Estimated by a model fitted to DFT

estimated HSE06 predicts that a complex of the Ga vacancy and a Ga vacancy in β-Ga2O3 has a charge-neutral pair binding energy of 1.65 eV.

ML-HSE06 gives the nearest-neighbour configuration of substitutional B on the Hf site and the Be interstitial in polar orthorhombic HfO2 a neutral complex dissociation energy of 4.74 eV.